Machine-learning estimates, not calculations

We ran ML-r2SCAN on Al interstitial with charge -1 in monoclinic HfO2 and found that its kinetic barrier to long-range diffusion is 2.24 eV.
When the Zn_Al-Na_i pair in alpha-Al2O3 in R-3c is calculated with ML-predicted HSE06, the binding energy (positive if they attract) (Zn_Al(-1) + Na_i(-1) → Zn_Al–Na_i(-2)) is 0.45 eV.
When a nearest-neighbor pair of a sodium atom at an interstitial site and interstitial nitrogen in 4H-SiC is calculated with ML-HSE06, the binding energy in the neutral charge state is 2.45 eV.
We ran ML-r2SCAN on diffusing Mn interstitials, q = +2 in AlN (wurtzite) and found that its migration barrier is 2.12 eV.
We ran ML-HSE06 on the 1NN complex of the Cr interstitial with H at an interstitial site in diamond cubic Si in Fd-3m and found that its binding energy for all-neutral constituents is 2.1 eV.
When an Ag atom occupying a Ga site paired with a Be_Ga substitution in hexagonal GaN is calculated with ML-predicted HSE06 (remark: shallow levels aren't counted), the transition level above valence band (-2/-3) is 2.29 eV.
We ran ML-predicted HSE06 on indium in place of one boron atom next to a potassium interstitial in hexagonal BN and found that its binding energy (positive if they attract) (In_B(-1) + K_i(+1) → In_B–K_i(0)) is 2.01 eV.
When the Ni interstitial paired with one F atom in place of a host O atom at nearest-neighbour distance in bixbyite In2O3 is calculated with ML-predicted HSE06, the binding energy (positive if they attract) (F_O(+1) + Ni_i(0) → F_O–Ni_i(+1)) is 0.14 eV.
When a C atom occupying a N site paired with Se at an O site in sinoite (Si2N2O) is calculated with ML-predicted HSE06 (remark: shallow levels aren't counted), the ε(0/-1) referenced to the valence band edge is 2.75 eV.
When substitutional Li on the Hf site immediately neighbouring substitutional W on the Hf site in HfZrO4 in Pc (an ordered alloy) is calculated with estimated HSE06 (remark: shallow levels aren't counted), the thermodynamic charge transition level (+1/-1) from the valence band is 1.27 eV.
We ran ML-estimated HSE06 on the Be-on-Si substitution with the Y-on-Si substitution as its nearest neighbour in α-quartz SiO2 and found that its binding energy (positive if they attract) (between neutral defects) is 2.68 eV.
When a Sb_Mo substitution paired with an extra, interstitial N atom in 2H-MoS2 in P63/mmc is calculated with ML-predicted HSE06, the stabilization energy of the pair in Sb_Mo(-1) + N_i(0) → Sb_Mo–N_i(-1) is 0.15 eV.